Surrogate-model predictions

* TaB2(10-11)/Na(110) interface: ML-estimated r2SCAN+rVV10 work of separation 1.23 J/m²
* Ba3GeO(010)/triclinic HfZrO4(001) [baddeleyite (001)] interface: ML-estimated r2SCAN+rVV10 work of separation 1.6 J/m²
* HgIn(01-12)/Pt2Si(100) interface: ML-estimated r2SCAN+rVV10 work of separation 1.98 J/m²
* TbZn(100)/FeNi3(111) interface: ML-estimated r2SCAN+rVV10 work of separation 3.75 J/m²
* TiSi2(111) [Fddd]/CoPt(101) interface: ML-estimated r2SCAN+rVV10 work of separation 3.42 J/m²
* TaNi3(100)/BaAu2P4(001) interface: ML-estimated r2SCAN+rVV10 (remark: this method failed a lab check: work of separation) work of separation 2.85 J/m²
* ZrOS(110)/AlGaAs2(112) [zincblende (110)] interface: ML-estimated r2SCAN+rVV10 work of separation 1.42 J/m²
* Al(111) on SiO2(110) (rutile structure): ML-estimated r2SCAN+rVV10 (remark: this method failed a lab check: a work of adhesion's change between two substrates) work of separation 0.82 J/m²